Surrogate-model predictions

Compound & Functional & Remark & Ideal work of separation [J/m²] \\
\hline
WSi$_2$ (001)/Bi (0001) stack & ML-estimated r2SCAN+rVV10 & - & 0.9 \\
Pmmn Cu3Ge(100) on P63/m AcCl3(10-10) & ML-estimated r2SCAN+rVV10 & this method failed a lab check: work of separation & 0.33 \\
Ni$_2$Si (001)/Hf$_2$Ge (211) stack & ML-estimated r2SCAN+rVV10 & - & 3.82 \\
Lu$_2$O$_3$ (110)/Y$_2$O$_3$ (110) stack & ML-estimated r2SCAN+rVV10 & - & 2.75 \\
LiGa (111)/fcc Co (110) stack & ML-estimated r2SCAN+rVV10 & - & 2.47 \\
Ta$_2$Te$_3$ (20-1)/Co$_2$MnSn (111) stack & ML-estimated r2SCAN+rVV10 & - & 1.57 \\
Cu$_3$Sn (021)/bcc W (100) stack & ML-estimated r2SCAN+rVV10 & - & 3.8 \\
HfSiO$_4$ (110)/TmN (100) stack & ML-estimated r2SCAN+rVV10 & - & 0.76 \\
Pt$_3$Ge$_2$ (001)/YTaO$_4$ (11-1) stack & ML-estimated r2SCAN+rVV10 & this method failed a lab check: work of separation & 0.5 \\
Ni$_3$C (01-12)/Rb$_2$P$_3$ (001) stack & ML-estimated r2SCAN+rVV10 & this method failed a lab check: work of separation & 0.63 \\
Mo$_3$Ge (100)/Mo$_3$Te$_4$ (10-11) stack & ML-estimated r2SCAN+rVV10 & - & 2.25 \\
Zr$_9$S$_2$ (001)/Nb$_5$Si$_3$ (100) stack & ML-estimated r2SCAN+rVV10 & - & 3.95 \\
Cr (110)/YZn (110) stack & ML-estimated r2SCAN+rVV10 & - & 2.9 \\
Ca (110)/KI (110) stack & ML-estimated r2SCAN+rVV10 & this method failed a lab check: work of separation & 0.33 \\
IrSi (101)/KO (111) stack & ML-estimated r2SCAN+rVV10 & this method failed a lab check: work of separation & 0.7 \\
Pm-3m SrTl(100) on P21/c As2S3(010) & ML-estimated r2SCAN+rVV10 & this method failed a lab check: work of separation & 1.66 \\
VB (010)/TiTe$_2$ (0001) stack & ML-estimated r2SCAN+rVV10 & - & 2.12 \\
P63/mmc Ta4AlC3(0001) on P63/mmc Hf(10-10) & ML-estimated r2SCAN+rVV10 & - & 4.42 \\
CuAu(101) on Si-ended RuSi(111) (caesium chloride structure) & ML-estimated r2SCAN+rVV10 & this method has passed no lab check, and failed one on pairs that react & 2.74 \\
Re (10-10)/FeB (001) stack & ML-estimated r2SCAN+rVV10 & - & 4.12 \\
YB$_2$ (11-20)/CoGe$_2$ (201) stack & ML-estimated r2SCAN+rVV10 & - & 2.82 \\
LiBr (100)/Zn$_2$V$_2$O$_7$ (110) stack & ML-estimated r2SCAN+rVV10 & - & 0.54 \\
Fm-3m GeTe(110) on I-42d CuAlS2(110) & ML-estimated r2SCAN+rVV10 & - & 0.5 \\
Pt (111)/ZrOS (100) stack & ML-estimated r2SCAN+rVV10 & this method failed a lab check: work of separation & 2.04 \\